Rough figures, taken from calculations and perturbed at random

Compound, Space group, Case, Functional, Remark, Result
monoclinic hafnium dioxide, -, interstitial fluorine (F_i), approximate HSE06, the host may rearrange around F_i(0); F_i can rearrange into a lower defect, (0/−) acceptor level above the valence band 1.35 eV
corundum (aluminium oxide), -, complex formed by germanium at the aluminum position and titanium at the aluminum position (Ge_Al–Ti_Al), approximate HSE06, -, (2+/+) double donor level above the valence band 4.07 eV
diamond cubic Si, Fd-3m, Se on Si's site next to interstitial H, approximate HSE06, -, (+/0) donor level above the valence band 1.29 eV
ordered Hf0.5Zr0.5O2, "Pc, #7", "complex formed by carbon at the oxygen position and nitrogen at the oxygen position (C_O–N_O), ordered mixed crystal", approximate HSE06, a level of C_O–N_O may be missing, (0/−) acceptor level above the valence band 3.94 eV
4H-carborundum, -, complex formed by oxygen at the carbon position and interstitial hydrogen (O_C–H_i), approximate HSE06, -, (+/−) transition level above the valence band 2.76 eV
boron nitride, "F-43m, #216", complex formed by carbon at the boron position and oxygen at the nitrogen position (C_B–O_N), approximate HSE06, -, (2+/+) double donor level above the valence band 2.15 eV
alpha-quartz GeO2, P3121, N on O's site next to interstitial H, approximate HSE06, -, (2+/+) double donor level above the valence band 0.33 eV
baddeleyite (zirconium oxide), -, complex formed by titanium at the zirconium position and the oxygen self-interstitial (Ti_Zr–O_i), approximate HSE06, -, (2+/+) double donor level above the valence band 1.32 eV